Approximate values from a learned model for known or invented materials (not calculations).

β-In0.5Ga1.5O3/β-Ga2O3 on β-Al0.5In0.25Ga1.25O3(010) by an ML model of a dielectric-dependent hybrid + SOC (remark: this method failed a lab check) => conduction band lineup (β-Ga$_{2}$O$_{3}$ measured from β-In$_{0.5}$Ga$_{1.5}$O$_{3}$) 0.46 eV
Se$_{83}$Sb$_{10}$Si$_{7}$ glass by an ML model of a learned potential => mass per unit volume 4.21 g/cm^3
Li$_{4}$Sn$_{3}$S$_{8}$ [R$\bar{3}$m], (01$\bar{1}$5) facet by ML-r2SCAN meta-GGA => VBM depth below vacuum 5.92 eV
Mg(0001) in contact with In$_{2}$O$_{3}$(110) (bixbyite structure) by ML-r²SCAN+rVV10 with HSE06 band edges => electron injection barrier -0.57 eV